Values estimated by a neural network for real and hypothetical materials (not calculations):

[ML-RPBE] (100)-oriented orthorhombic Al2CoGd surface in Cmcm, orthorhombic: adsorption energy of COOH by RPBE = -1.74 eV
[ML-BEEF-vdW, on RPBE's structures] UTiC2 in R-3m, (10-14) surface: adsorption energy of CO by BEEF-vdW = -1.45 eV
[ML-BEEF-vdW, on RPBE's structures] (301)-oriented tetragonal Zn2Co5MoHf2 surface in P4/mbm, tetragonal: adsorption energy of H by BEEF-vdW = -0.79 eV
[an ML model of the study of adsorption in HSE06 (starting from r2SCAN's structures)] (011)-oriented orthorhombic GaInNiLu surface in Pnma, orthorhombic: adsorption energy of OH by HSE06 = -1.69 eV
[ML-r²SCAN] (100)-oriented orthorhombic Ni2Ca2GeP surface in Cmc21, orthorhombic: adsorption energy of F by r2SCAN = -2.56 eV
[ML-RPBE] CeFe6Ga6 in Immm, (010) surface: adsorption energy of O by RPBE = -1.02 eV
[ML-RPBE] (011)-oriented orthorhombic Be3CuBS5 surface in C2221, orthorhombic: adsorption energy of H by RPBE = 0.71 eV
[an ML model of the study of adsorption in HSE06 (starting from r2SCAN's structures)] (10-12)-oriented trigonal Nb2Ti14Hf3C17 surface in P-3m1, trigonal: adsorption energy of OH by HSE06 = -1.61 eV
[ML-RPBE] (011)-oriented orthorhombic Cr9Co12Si8Mo3 surface in Amm2, orthorhombic: adsorption energy of OH by RPBE = -1.01 eV
[ML-RPBE] (11-20)-oriented rhombohedral Pt6NiBa2P surface in R-3m, rhombohedral: adsorption energy of CO by RPBE = -1.76 eV
[ML-RPBE] (001)-oriented tetragonal Zn5Ba5Si3Ge2 surface in I4/mmm, tetragonal: adsorption energy of H by RPBE = 0.13 eV
[an ML model of the study of adsorption in HSE06+D4 (starting from r2SCAN's structures)] (001)-oriented monoclinic PtTe4 surface in C2/m, monoclinic: adsorption energy of S by HSE06+D4 = 0.58 eV
[ML-r²SCAN] (301)-oriented tetragonal Bi15Y4Yb8Ca3 surface in I4/m, tetragonal: adsorption energy of NH2 by r2SCAN = -1.01 eV
[ML-RPBE] Cu3SbSe4 in I-42m, (102) surface: adsorption energy of H by RPBE = -0.18 eV
[an ML model of the study of adsorption in HSE06 (starting from r2SCAN's structures)] (103)-oriented orthorhombic Ag4Mg4Ba3 surface in Immm, orthorhombic: adsorption energy of O by HSE06 = -2.08 eV
[an ML model of the study of adsorption in HSE06+D4 (starting from r2SCAN's structures)] SrCaGeS4 in P212121, (120) surface: adsorption energy of O by HSE06+D4 = 1.19 eV
[an ML model of the study of adsorption in HSE06 (starting from r2SCAN's structures)] (102)-oriented tetragonal Pt2CoW surface in P4/mmm, tetragonal: adsorption energy of H by HSE06 = -0.78 eV
[ML-RPBE] CuSn in P4/mmm, (110) surface: adsorption energy of OH by RPBE = 0.37 eV
[ML-RPBE] (10-14)-oriented rhombohedral TaScC2 surface in R-3m, rhombohedral: adsorption energy of C by RPBE = 2.29 eV
[ML-RPBE] (001)-oriented tetragonal Bi6Ag2SrTeAs3 surface in P-4m2, tetragonal: adsorption energy of H by RPBE = 0.46 eV
[ML-r²SCAN] monoclinic InAsO4 (indium(III) arsenate) in C2/m, monoclinic, (110)-oriented surface: adsorption energy of S by r2SCAN = 1.15 eV
[ML-RPBE] Fe6Ge6Rh4C in Cmmm, (001) surface: adsorption energy of OH by RPBE = -0.03 eV
[ML-BEEF-vdW, on RPBE's structures] MgPd3Sn2 in C2/m, (101) surface: adsorption energy of S by BEEF-vdW = -1.00 eV
[ML-r²SCAN] (210)-oriented orthorhombic FeInMg surface in Pnma, orthorhombic: adsorption energy of CO by r2SCAN = -1.56 eV